These calculated values have been blurred a little, so none is exact

{"formula": "baddeleyite (O2Zr)", "case": "Si_Zr–Ge_Zr center", "xc": "approximate HSE06", "association energy (Fermi level at the host's own trapped hole's level, energy released on pairing) [eV]": 0.22}
{"formula": "diamond cubic Si", "sg": "Fd-3m", "case": "Al on Si's site next to Pt on Si's site", "xc": "approximate HSE06", "association energy (Fermi level in the middle of the gap, energy released on pairing) [eV]": 0.84}
{"formula": "cubic SZn", "case": "H_i–V_S center", "xc": "approximate HSE06", "association energy (Fermi level in the middle of the gap, energy released on pairing) [eV]": 1.96}
{"formula": "wurtzite OZn", "case": "H_i–H_i center", "xc": "approximate HSE06", "association energy (neutral pair from neutral constituents, energy released on pairing) [eV]": 0.03}
{"formula": "ferroelectric orthorhombic HfO2", "case": "Si_Hf–Si_Hf center", "xc": "approximate HSE06", "association energy ((Si_Hf-Si_Hf)[+] from Si_Hf[0] + Si_Hf[+], energy released on pairing) [eV]": 0.86}
{"formula": "alpha-Al2O3", "case": "F_O–Ca_Al center", "xc": "approximate HSE06", "association energy ((Ca_Al-F_O)[2+] from Ca_Al[+] + F_O[+], energy released on pairing) [eV]": 0.04}
{"formula": "zinc-blende AsGa", "case": "V_Ga–O_As center", "xc": "approximate HSE06", "remark": "v_Ga can rearrange into a lower defect", "association energy ((O_As-V_Ga)[0] from O_As[+] + V_Ga[−], energy released on pairing) [eV]": 1.74}
{"formula": "anatase O2Ti", "sg": "No. 141", "case": "H_i–N_O center", "xc": "approximate HSE06", "association energy (neutral pair from neutral constituents, energy released on pairing) [eV]": 2.51}
{"formula": "cubic O3Sc2", "case": "V_O–Mg_Sc center", "xc": "approximate HSE06", "association energy ((Mg_Sc-V_O)[0] from Mg_Sc[−] + V_O[+], energy released on pairing) [eV]": 0.38}
{"formula": "A-La2O3", "case": "V_O–F_O center", "xc": "approximate HSE06", "remark": "a level of F_O(0) may be missing", "association energy (neutral pair from neutral constituents, energy released on pairing) [eV]": -0.34}
{"formula": "Si2N2O", "sg": "Cmc21", "case": "C on N's site next to N on O's site", "xc": "approximate HSE06", "association energy ((C_N-N_O)[−] from C_N[0] + N_O[−], energy released on pairing) [eV]": 0.06}
{"formula": "zinc-blende InP", "case": "P_In–C_P center", "xc": "approximate HSE06", "association energy ((C_P-P_In)[−] from C_P[−] + P_In[0], energy released on pairing) [eV]": 0.27}
{"formula": "4H-SiC", "sg": "P63mc", "case": "S on C's site next to Ti on Si's site", "xc": "approximate HSE06", "association energy ((S_C-Ti_Si)[2+] from S_C[2+] + Ti_Si[0], energy released on pairing) [eV]": 0.87}
{"formula": "alpha-quartz O2Si", "case": "Sn_Si–C_Si center", "xc": "approximate HSE06", "remark": "the host may rearrange around C_Si–Sn_Si(-2)", "association energy ((C_Si-Sn_Si)[2−] from C_Si[0] + Sn_Si[−] + e⁻, energy released on pairing) [eV]": 2.64}
{"formula": "alpha-SnO", "sg": "P4/nmm", "case": "Ga on Sn's site next to Na on Sn's site", "xc": "approximate HSE06", "association energy (Fermi level at the conduction band minimum, energy released on pairing) [eV]": -0.12}
{"formula": "β-Ga2O3", "case": "V_Ga–N_O center", "xc": "approximate HSE06", "remark": "N_O–v_Ga(-4) may not be converged; N_O–v_Ga can rearrange into a lower defect; v_Ga can rearrange into a lower defect", "association energy (Fermi level at the conduction band minimum, energy released on pairing) [eV]": -1.18}
{"formula": "GaInO4Zn", "sg": "No. 10", "case": "N_O–N_O center, atomically ordered alloy", "xc": "approximate HSE06", "remark": "N_O–N_O(+3) may not be converged; the host may rearrange around N_O(+3); N_O(+3) may not be converged", "association energy ((N_O-N_O)[3+] from N_O[0] + N_O[3+], energy released on pairing) [eV]": 3.19}
{"formula": "c-In2O3", "case": "F_i–V_In center", "xc": "approximate HSE06", "remark": "v_In–F_i(-2) can rearrange into a lower defect; the host may rearrange around v_In–F_i(-2); v_In–F_i can rearrange into a lower defect; F_i can rearrange into a lower defect", "association energy ((V_In-F_i)[2−] from V_In[−] + F_i[−], energy released on pairing) [eV]": 0.48}
{"formula": "β-N4Si3", "case": "O_i–O_i center", "xc": "approximate HSE06", "remark": "O_i–O_i can rearrange into a lower defect", "association energy ((O_i-O_i)[0] from O_i[0] + O_i[0], energy released on pairing) [eV]": 1.03}
{"formula": "wurtzite AlN", "sg": "No. 186", "case": "Si_Al–Hf_Al center", "xc": "approximate HSE06", "association energy ((Hf_Al-Si_Al)[−] from Hf_Al[−] + Si_Al[+] + e⁻, energy released on pairing) [eV]": 1.35}
{"formula": "wurtzite GaN", "sg": "No. 186", "case": "H_i–Sc_Ga center", "xc": "approximate HSE06", "association energy (Fermi level in the middle of the gap, energy released on pairing) [eV]": 0.25}
{"formula": "rutile O2Sn", "sg": "No. 136", "case": "H_i–V_O center", "xc": "approximate HSE06", "remark": "the atom fills the vacancy", "association energy (neutral pair from neutral constituents, energy released on pairing) [eV]": 0.92}
{"formula": "CuAu-I ordered InGaAs2", "sg": "P-4m2", "case": "Be on Ga's site next to a vacancy of As, an ordered alloy", "xc": "approximate HSE06", "association energy (Fermi level at the conduction band minimum, energy released on pairing) [eV]": 0.85}
{"formula": "C", "sg": "Fd-3m", "case": "B on C's site next to Si on C's site", "xc": "approximate HSE06", "association energy ((B_C-Si_C)[+] from B_C[−] + Si_C[0] + 2 h⁺, energy released on pairing) [eV]": 0.94}
{"formula": "BN", "sg": "F-43m", "case": "S on N's site next to a vacancy of B", "xc": "approximate HSE06", "association energy ((S_N-V_B)[−] from S_N[+] + V_B[2−], energy released on pairing) [eV]": 4.09}
{"formula": "cubic CaF2", "case": "V_Ca–Y_Ca center", "xc": "approximate HSE06", "association energy ((Y_Ca-V_Ca)[−] from Y_Ca[+] + V_Ca[2−], energy released on pairing) [eV]": 1.04}
{"formula": "diamond-cubic Ge", "sg": "No. 227", "case": "V_Ge–V_Ge center", "xc": "approximate HSE06", "association energy ((V_Ge-V_Ge)[3−] from V_Ge[2−] + V_Ge[−], energy released on pairing) [eV]": 1.44}
{"formula": "2H-MoS2", "sg": "No. 194", "case": "F_S–Cl_S center", "xc": "approximate HSE06", "association energy (neutral pair from neutral constituents, energy released on pairing) [eV]": 0.15}
{"formula": "HfSiO4", "sg": "I41/amd", "case": "vacancy of Hf next to interstitial H", "xc": "approximate HSE06", "remark": "the host may rearrange around v_Hf–H_i(+2); the host may rearrange around v_Hf(+1)", "association energy ((V_Hf-H_i)[2+] from V_Hf[+] + H_i[+], energy released on pairing) [eV]": 1.74}
{"formula": "periclase (MgO)", "case": "V_Mg–N_O center", "xc": "approximate HSE06", "remark": "N_O–v_Mg can rearrange into a lower defect", "association energy (neutral pair from neutral constituents, energy released on pairing) [eV]": 2.04}